Surrogate-model predictions

film of Sc5Ge3(10-10) on NaErS2(10-14)
functional: ML-predicted r2SCAN+rVV10
remark: this method failed a lab check: work of separation
work of separation: 1.39 J/m²

Pb(111)/Zr-terminated SrZrO3(010) interface
functional: ML-predicted r2SCAN+rVV10
remark: this method failed a lab check: a work of adhesion's change between two substrates
work of separation: 0.62 J/m²

Fm-3m Th(100) on P42/mnm MoO2(001)
functional: ML-predicted r2SCAN+rVV10
work of separation: 3.58 J/m²

film of PdCoO2(01-12) on MgCl2(0001)
functional: ML-predicted r2SCAN+rVV10
remark: this method failed a lab check: work of separation
work of separation: 0.33 J/m²